CaSnO3/BiAl0.25Sc0.75O3 on SrTiO3(001) by an ML model of a dielectric-dependent hybrid with spin–orbit coupling (remark: this method failed a lab check) → valence band offset of CaSnO3 with respect to BiAl0.25Sc0.75O3 -1.8 eV
amorphous Al81Se13Hf6 oxide by ML-r2SCAN+rVV10 (remark: a learned potential made the glass) → Young's modulus E 147 GPa